# Predictions of a model fitted to DFT for real and hypothetical materials

ML-r2SCAN+rVV10 gives Si<sub>0.6</sub>Zn<sub>0.26</sub>La<sub>0.14</sub>O<sub>1.67</sub> glass (remark: a learned potential made the glass) a mass density (ρ) of 3.62 g cm⁻³.
ML-r2SCAN+rVV10 predicts that amorphous In77Sn23 oxide (remark: a learned potential made the glass) has a mass density (ρ) of 6.83 g cm⁻³.
ML-r2SCAN+rVV10 predicts that silicon calcium oxynitride glass (Si<sub>0.93</sub>Ca<sub>0.07</sub>O<sub>0.543</sub>N<sub>0.925</sub>) (remark: a learned potential made the glass) has a mass density (ρ) of 2.84 g cm⁻³.
ML-r2SCAN+rVV10 predicts that Zn<sub>0.54</sub>Ge<sub>0.46</sub>O<sub>1.46</sub> glass (remark: a learned potential made the glass) has a mass density (ρ) of 4.94 g cm⁻³.
ML-DFT-r2SCAN gives glassy Fe<sub>0.83</sub>Ba<sub>0.11</sub>P<sub>0.06</sub> (remark: a learned potential made the glass) a mass density (ρ) of 6.53 g cm⁻³.
ML-r2SCAN+rVV10 predicts that scandium hafnium oxynitride glass (Sc<sub>0.5</sub>Hf<sub>0.5</sub>O<sub>1.209</sub>N<sub>0.361</sub>) (remark: a learned potential made the glass) has a mass density (ρ) of 7.07 g cm⁻³.
ML-r2SCAN+rVV10 predicts that aluminum hafnium silicon oxynitride glass (Al<sub>0.55</sub>Hf<sub>0.34</sub>Si<sub>0.11</sub>O<sub>1.55</sub>N<sub>0.117</sub>) (remark: a learned potential made the glass) has a mass density (ρ) of 5.65 g cm⁻³.
ML-r2SCAN+rVV10 predicts that amorphous La85Ti15 oxide (remark: a learned potential made the glass) has a mass density (ρ) of 5.99 g cm⁻³.
ML-r2SCAN+rVV10 predicts that Ba<sub>0.53</sub>Ta<sub>0.47</sub>O<sub>1.7</sub> glass (remark: a learned potential made the glass) has a mass density (ρ) of 6.48 g cm⁻³.
ML-DFT-r2SCAN predicts that glassy Co<sub>0.63</sub>Mg<sub>0.21</sub>B<sub>0.16</sub> (remark: a learned potential made the glass) has a mass density (ρ) of 6.30 g cm⁻³.
ML-r2SCAN+rVV10 predicts that amorphous Si90Al10 oxynitride with 35% N (remark: a learned potential made the glass) has a mass density (ρ) of 2.64 g cm⁻³.
ML-r2SCAN+rVV10 predicts that Ta<sub>0.43</sub>Ti<sub>0.37</sub>Nb<sub>0.13</sub>Si<sub>0.07</sub>O<sub>2.28</sub> glass (remark: a learned potential made the glass) has a mass density (ρ) of 5.63 g cm⁻³.
ML-DFT-r2SCAN predicts that glassy Fe<sub>0.76</sub>B<sub>0.11</sub>Ga<sub>0.08</sub>Zr<sub>0.05</sub> (remark: a learned potential made the glass) has a mass density (ρ) of 7.45 g cm⁻³.
ML-r2SCAN+rVV10 gives amorphous Si89Ti11 oxide (remark: a learned potential made the glass) a mass density (ρ) of 2.30 g cm⁻³.
ML-r2SCAN+rVV10 gives amorphous Ta53Hf47 oxide (remark: a learned potential made the glass) a mass density (ρ) of 8.46 g cm⁻³.
ML-r2SCAN+rVV10 predicts that La<sub>0.44</sub>Ti<sub>0.38</sub>Y<sub>0.16</sub>Nb<sub>0.02</sub>O<sub>1.71</sub> glass (remark: a learned potential made the glass) has a mass density (ρ) of 5.31 g cm⁻³.